Surrogate-model predictions

BaZnO$_2$(01$\bar{1}$2)/Sr$_3$As$_4$(110) by ML-r2SCAN+rVV10 -> ideal work of separation (W$_{sep}$) 1.2 J/m²
bcc W(110)/GdSb(100) by ML-r2SCAN+rVV10 -> ideal work of separation (W$_{sep}$) 3 J/m²
Pb(001) bonded to MoN(10$\bar{1}$1) by ML-r2SCAN+rVV10 (remark: this method has passed no lab check, and failed one on pairs that react) -> separation work 1.6 J/m²
P-62m Yb3Si5(10-11) on P63/mmc Ta3AlC2(0001) by ML-r2SCAN+rVV10 -> ideal work of separation (W$_{sep}$) 3.5 J/m²
Pnnm CuSe2(101) on Fm-3m Al(100) by ML-r2SCAN+rVV10 -> ideal work of separation (W$_{sep}$) 2 J/m²
LuPd(110)/Bi$_2$O$_2$Se(103) by ML-r2SCAN+rVV10 (remark: this method failed a lab check: work of separation) -> ideal work of separation (W$_{sep}$) 2.2 J/m²
SnO$_2$(100)/RbLuS$_2$(10$\bar{1}$1) by ML-r2SCAN+rVV10 -> ideal work of separation (W$_{sep}$) 0.5 J/m²
TiRu(100)/Sn(100) by ML-r2SCAN+rVV10 -> ideal work of separation (W$_{sep}$) 3.9 J/m²
Pm-3m CuAu3(100) on Pnma NiSi(011) by ML-r2SCAN+rVV10 -> ideal work of separation (W$_{sep}$) 2.9 J/m²
Zr$_3$Si(100)/Ba$_2$HfS$_4$(001) by ML-r2SCAN+rVV10 (remark: this method failed a lab check: work of separation) -> ideal work of separation (W$_{sep}$) 1.3 J/m²
TaNi$_2$(110)/Li(110) by ML-r2SCAN+rVV10 -> ideal work of separation (W$_{sep}$) 2.1 J/m²
Ag$_2$SO$_4$(001)/CaSnF$_6$(01$\bar{1}$2) by ML-r2SCAN+rVV10 -> ideal work of separation (W$_{sep}$) 0.7 J/m²
Fddd TiSi2(010) on Pm-3m LuPd(110) by ML-r2SCAN+rVV10 -> ideal work of separation (W$_{sep}$) 2.7 J/m²
Hf(0001)/TaSb$_2$(10$\bar{1}$) by ML-r2SCAN+rVV10 -> ideal work of separation (W$_{sep}$) 2.4 J/m²
TiGe$_2$(010)/Ti$_3$Al(0001) by ML-r2SCAN+rVV10 -> ideal work of separation (W$_{sep}$) 3.4 J/m²
Ta$_2$C(0001)/HoHg(111) by ML-r2SCAN+rVV10 -> ideal work of separation (W$_{sep}$) 3.3 J/m²
I4/mcm Ta2Ni(101) on P42/mnm NiF2(100) by ML-r2SCAN+rVV10 (remark: this method failed a lab check: work of separation) -> ideal work of separation (W$_{sep}$) 1.4 J/m²
Co$_2$Si(100)/β-W(110) by ML-r2SCAN+rVV10 -> ideal work of separation (W$_{sep}$) 5.9 J/m²
Mo$_3$Te$_4$(10$\bar{1}$1)/Rb$_2$SnCl$_6$(100) by ML-r2SCAN+rVV10 (remark: this method failed a lab check: work of separation) -> ideal work of separation (W$_{sep}$) 0.4 J/m²
MoGe$_2$(001)/ErSb(100) by ML-r2SCAN+rVV10 -> ideal work of separation (W$_{sep}$) 1.8 J/m²
Nd$_2$S$_3$(101)/SnSe(010) (Cmcm) by ML-r2SCAN+rVV10 -> ideal work of separation (W$_{sep}$) 0.4 J/m²
TiH$_2$(112)/CoPt(100) by ML-r2SCAN+rVV10 -> ideal work of separation (W$_{sep}$) 3.7 J/m²
Pmn21 Ag3PS4(010) on P-3m1 MgBr2(0001) by ML-r2SCAN+rVV10 -> ideal work of separation (W$_{sep}$) 0.2 J/m²
CoB(001)/LaNi$_2$(111) by ML-r2SCAN+rVV10 -> ideal work of separation (W$_{sep}$) 3.5 J/m²
Pd(111)/BaS$_3$(100) by ML-r2SCAN+rVV10 (remark: this method failed a lab check: work of separation) -> ideal work of separation (W$_{sep}$) 1.6 J/m²
Pnma TiB(001) on P63/mmc Tb(0001) by ML-r2SCAN+rVV10 -> ideal work of separation (W$_{sep}$) 3.9 J/m²
Pd(111) bonded to Ru-ended RuSi(111) by ML-r2SCAN+rVV10 (remark: this method has passed no lab check, and failed one on pairs that react) -> separation work 3.6 J/m²
Fm-3m Ni(100) on P6/mmm YCu5(10-10) by ML-r2SCAN+rVV10 -> ideal work of separation (W$_{sep}$) 3.8 J/m²
Nb(110)/RbErS$_2$(0001) by ML-r2SCAN+rVV10 (remark: this method failed a lab check: work of separation) -> ideal work of separation (W$_{sep}$) 0.3 J/m²
CuSe$_2$(010)/TlAlF$_4$(001) by ML-r2SCAN+rVV10 (remark: this method failed a lab check: work of separation) -> ideal work of separation (W$_{sep}$) 0.3 J/m²
CuAu(110)/Th$_2$N$_2$Te(103) by ML-r2SCAN+rVV10 (remark: this method failed a lab check: work of separation) -> ideal work of separation (W$_{sep}$) 1.5 J/m²
CoSi$_2$(110)/TaB(001) by ML-r2SCAN+rVV10 -> ideal work of separation (W$_{sep}$) 4.1 J/m²